A fitted model's guesses (not calculations)

With ML-r2SCAN meta-GGA, we obtain for Ge2MoWO10 in Pnma a G of 52 GPa.

With ML-r2SCAN+rVV10, we obtain for La4SiTeS2 in P2/m a predicted energy gap of 0.00 eV.

With ML-r2SCAN meta-GGA, we obtain for the (211) surface of vanadium tungsten boride V2WB2 in P4/mbm a work function of 4.46 eV.

Calculations on AlGaAs2 (100) [zincblende (110)] covered by NbTe2 (20-1) with ML-r2SCAN+rVV10 with HSE06 band edges (remark: this method failed a lab check) yield an n-type SBH of 1.15 eV.

With ML-r2SCAN meta-GGA, we obtain for RbIO3 in R3m (remark: without LO-TO splitting) a highest phonon wavenumber at q = 0 (without LO–TO splitting) of 760 cm^-1.

Calculations on ZnAl2Te4 (100)/LaInO3 (100) with ML-r2SCAN+rVV10 with HSE06 band edges yield a valence band offset Ev(ZnAl2Te4) − Ev(LaInO3) of 1.20 eV.

Calculations on Ru3Lu on amorphous HfSiO4 with ML-r2SCAN meta-GGA (remark: a learned potential made the glass; this method failed a lab check) yield a metal gate effective work function of 4.04 eV.

With ML-r2SCAN+rVV10 with HSE06 band edges, we obtain for AgMg(110) on ZrO2(101) (tetragonal zirconia structure) an n-type SBH of 1.10 eV.

With ML-r2SCAN+rVV10, we obtain for amorphous Ti59Hf28Zr8Co5 oxide (remark: a learned potential made the glass) a ΔEf of -3.40 eV per atom.

Calculations on Fm-3m NdSe(100) on Pnma YScO3(001) with ML-r2SCAN+rVV10 with HSE06 band edges (remark: this method failed a lab check; 4f levels left out) yield an n-type SBH of 2.16 eV.

With ML-r2SCAN with HSE06 band edges, we obtain for Si on Ga's site in Ga4TiO8 in C2/m (remark: further charges may be stable) a (0/+) CTL above the VBM of 3.62 eV.

Calculations on crystalline Ta3HfN4 on amorphous HfO2 with ML-r2SCAN meta-GGA (remark: a learned potential made the glass) yield a rigid work of separation of 1.23 J/m².

Calculations on a Ni3Sb/F-terminated diamond (111) Schottky junction with ML-r2SCAN with HSE06 band edges (remark: this method failed a lab check) yield an n-type SBH of 0.88 eV.

Calculations on anti-anatase-type Mo2N (101) covered by Ni (111) with ML-r2SCAN+rVV10 (remark: this method failed a lab check) yield an ideal work of separation (W_sep) of 3.74 J/m².

Calculations on a K_Ba center in barium zinc oxide BaZnO2 in P3_121 (Δμ at the growth limit of lowest defect ΔHf) with ML-r2SCAN with HSE06 band edges (remark: further charges may be stable) yield a formation energy ΔEf with the Fermi level at the center of the bandgap of -0.07 eV.

Calculations on amorphous Zr81Si14Ti5 oxide with ML-r2SCAN+rVV10 (remark: a learned potential made the glass) yield an E-modulus of 128 GPa.

With an ML model of a dielectric-dependent hybrid + spin-orbit coupling, we obtain for BaTi0.5Ge0.5O3/PbTiO3 on SrSnO3(001) (remark: this method failed a lab check) a valence band offset Ev(BaTi0.5Ge0.5O3) − Ev(PbTiO3) of -0.98 eV.

With ML-r2SCAN meta-GGA, we obtain for Ba2Zr4Mo2C6N in Pmc21 a bulk modulus K of 141 GPa.

With ML-r2SCAN meta-GGA, we obtain for Sr2AlSn in P21/m a formation enthalpy of -0.54 eV per atom.

Calculations on a V_Zr^0 center in zirconium iron silicide ZrFeSi in Pnma (under zirconium-rich conditions) with ML-r2SCAN meta-GGA yield a ΔEf of 4.30 eV.

With ML-r2SCAN+rVV10, we obtain for Li0.41Ta0.39As0.2 amorphous alloy (remark: a learned potential made the glass) a ΔEf of -0.24 eV per atom.

Calculations on the KTaO3/BaTi0.75Zr0.25O3 heterojunction (substrate: KTaO3(001)) with an ML model of a dielectric-dependent hybrid + spin-orbit coupling (remark: this method failed a lab check) yield a valence band offset Ev(KTaO3) − Ev(BaZr0.25Ti0.75O3) of -0.14 eV.

With ML-r2SCAN meta-GGA, we obtain for the (021) surface of intermetallic Rh2LaAu in Pnma a work function of 3.46 eV.

Calculations on the silver indium bromide Ag5InBr8 in I-4 with ML-r2SCAN meta-GGA yield an average electron effective mass of 0.30 m_e.